Properties predicted by machine learning for known or invented materials (not calculations):

ML-r2SCAN run on KLi₂YP₂ in P-3m1, No. 164, (20-21)-oriented surface finished: valence band maximum below the vacuum level = 3.1 eV
ML-r²SCAN+rVV10 run on Rb17ErH2Br14Cl4 in C2/c finished: effective mass of holes = 30 m₀
ML-r2SCAN run on glassy In₀.₆₆Ta₀.₃₄O₁.₈₄ (remark: a learned potential made the glass) finished: ε_s = 18
ML-r2SCAN run on NiCo4Te10 in C2/m finished: modulus of rigidity = 24 GPa
ML-r2SCAN run on Zr impurity in Ni at T = 500 K finished: GB segregation free energy = -1.2 eV
ML-r²SCAN+rVV10 run on Ca3BeO4 in R-3c finished: formation energy from the elements = -3.1 eV atom⁻¹
ML-r2SCAN run on Nb₄RhIr₃ in Pmmm, No. 47 finished: predicted band gap E_g = 0.0 eV
ML-r2SCAN run on TiC/AlGaSb₂(110) contact finished: γ_int = 1.0 J m⁻²
ML-HSE06 run on ordered Zn₀.₂₅Cd₀.₇₅S in P-43m, No. 215, S-on-Cd antisite defect (S_Cd) (remark: further charges may be stable) finished: (+1/0) thermodynamic transition level above the valence band edge = 0.8 eV
ML-r²SCAN+rVV10 on a learned potential's paths run on Al₂In₄SiAg₂P₈ in P-1, No. 2, migration of the P interstitial, path: the easiest finished: activation energy for migration = 0.8 eV
ML-r²SCAN+U run on NaSmCoWO₆ in P2₁, No. 4 finished: effective mass of holes = 7 m₀
ML-r²SCAN+rVV10 with HSE06 band edges run on film of trigonal SnS₂(0001) on monoclinic ScAl₃N₄(010) [wurtzite (11-20)] finished: valence band offset ΔE_v (positive if lower in ScAl₃N₄) = -0.7 eV